crystal, space group, case, theory, remark, result
Nd5Zr3Si8, R-3m, -, ML-r²SCAN, -, orientation-averaged linear expansion coefficient α(300 K) 9.4 ppm/K
IrSi, Cmcm, (131) surface, ML-r²SCAN, -, surface formation energy 1.72 J/m2
rhombohedral MoTe2, "R3m, rhombohedral", Gd_Mo, ML-r2SCAN+rVV10 with HSE06 band edges, further charges may be stable; 4f levels left out, (0/1-) thermodynamic transition level above the valence band edge 0.29 eV
triclinic WPd7Pt4, "P-1, triclinic", -, ML-r²SCAN, -, B0 225 GPa